{"compound": "melt-quenched amorphous Ge47Te22Se31", "method": "ML-r²SCAN with HSE06's shift", "remark": "a learned potential made the glass; this method failed a lab check", "predicted Tauc gap [eV]": 0.6}
{"compound": "melt-quenched amorphous 26.7Ta2O5-53.4TiO2-10.3Bi2O3-9.6BaO (mol%)", "method": "ML-r²SCAN with HSE06's shift", "remark": "a learned potential made the glass; this method failed a lab check", "predicted Tauc gap [eV]": 4.1}
{"compound": "melt-quenched amorphous 71.8ZrO2-28.2Nb2O5 (mol%)", "method": "ML-r²SCAN with HSE06's shift", "remark": "a learned potential made the glass; this method failed a lab check", "predicted Tauc gap [eV]": 4.3}
{"compound": "melt-quenched amorphous Ti0.85Lu0.08La0.07O1.353N0.382", "method": "ML-r²SCAN with HSE06's shift", "remark": "a learned potential made the glass; this method failed a lab check", "predicted Tauc gap [eV]": 3.4}
{"compound": "melt-quenched amorphous Si0.95Mg0.05O0.566N0.923", "method": "ML-r²SCAN with HSE06's shift", "remark": "a learned potential made the glass; this method failed a lab check", "predicted Tauc gap [eV]": 5.0}
{"compound": "melt-quenched amorphous Zr0.6Hf0.4O1.581N0.279", "method": "ML-r²SCAN with HSE06's shift", "remark": "a learned potential made the glass; this method failed a lab check", "predicted Tauc gap [eV]": 3.9}
{"compound": "melt-quenched amorphous As11Ga3S86", "method": "ML-r²SCAN with HSE06's shift", "remark": "a learned potential made the glass; this method failed a lab check", "predicted Tauc gap [eV]": 2.2}
{"compound": "amorphous As33Se67", "method": "ML-r²SCAN with HSE06's shift", "remark": "a learned potential made the glass; this method failed a lab check", "predicted Tauc gap [eV]": 1.6}
{"compound": "melt-quenched amorphous Si0.78Zn0.18Al0.04O1.075N0.483", "method": "ML-r²SCAN with HSE06's shift", "remark": "a learned potential made the glass; this method failed a lab check", "predicted Tauc gap [eV]": 4.7}
{"compound": "amorphous Si86B14 oxynitride with 77% N", "method": "ML-r²SCAN with HSE06's shift", "remark": "a learned potential made the glass; this method failed a lab check", "predicted Tauc gap [eV]": 4.6}
{"compound": "amorphous Zr41Si38Te21", "method": "ML-r²SCAN with HSE06's shift", "remark": "a learned potential made the glass; this method failed a lab check", "predicted Tauc gap [eV]": 2.1}
{"compound": "melt-quenched amorphous 50SiO2-42TiO2-8MgO (mol%)", "method": "ML-r²SCAN with HSE06's shift", "remark": "a learned potential made the glass; this method failed a lab check", "predicted Tauc gap [eV]": 4.5}
{"compound": "amorphous Zn2Se88S10", "method": "ML-r²SCAN with HSE06's shift", "remark": "a learned potential made the glass; this method failed a lab check", "predicted Tauc gap [eV]": 1.5}
{"compound": "melt-quenched amorphous 82.4SiO2-14.1B2O3-3.5Al2O3 (mol%)", "method": "ML-r²SCAN with HSE06's shift", "remark": "a learned potential made the glass; this method failed a lab check", "predicted Tauc gap [eV]": 7.9}
{"compound": "amorphous Sb30As12Sn14Se44", "method": "ML-r²SCAN with HSE06's shift", "remark": "a learned potential made the glass; this method failed a lab check", "predicted Tauc gap [eV]": 0.7}
{"compound": "melt-quenched amorphous Sb57Te29S14", "method": "ML-r²SCAN with HSE06's shift", "remark": "a learned potential made the glass; this method failed a lab check", "predicted Tauc gap [eV]": 0.5}
{"compound": "melt-quenched amorphous Si41Se44Te15", "method": "ML-r²SCAN with HSE06's shift", "remark": "a learned potential made the glass; this method failed a lab check", "predicted Tauc gap [eV]": 1.9}
{"compound": "melt-quenched amorphous Si29Ge33P8Ti30", "method": "ML-r²SCAN with HSE06's shift", "remark": "a learned potential made the glass; this method failed a lab check", "predicted Tauc gap [eV]": 2.0}
{"compound": "melt-quenched amorphous Hf0.91Zr0.09O0.412N1.059", "method": "ML-r²SCAN with HSE06's shift", "remark": "a learned potential made the glass; this method failed a lab check", "predicted Tauc gap [eV]": 2.9}
{"compound": "melt-quenched amorphous 56.2HfO2-31.5GeO2-12.4Ga2O3 (mol%)", "method": "ML-r²SCAN with HSE06's shift", "remark": "a learned potential made the glass; this method failed a lab check", "predicted Tauc gap [eV]": 5.0}
{"compound": "melt-quenched amorphous 61.1ZrO2-35.2MgO-3.6Bi2O3 (mol%)", "method": "ML-r²SCAN with HSE06's shift", "remark": "a learned potential made the glass; this method failed a lab check", "predicted Tauc gap [eV]": 4.7}
{"compound": "amorphous Te76Sc19Ir5 oxide", "method": "ML-r²SCAN with HSE06's shift", "remark": "a learned potential made the glass; this method failed a lab check", "predicted Tauc gap [eV]": 3.6}
{"compound": "melt-quenched amorphous 28.6Y2O3-48.6HfO2-14.3Ta2O5-8.6SiO2 (mol%)", "method": "ML-r²SCAN with HSE06's shift", "remark": "a learned potential made the glass; this method failed a lab check", "predicted Tauc gap [eV]": 5.1}
{"compound": "melt-quenched amorphous Si0.55Sr0.3Y0.15O0.829N0.53", "method": "ML-r²SCAN with HSE06's shift", "remark": "a learned potential made the glass; this method failed a lab check", "predicted Tauc gap [eV]": 4.5}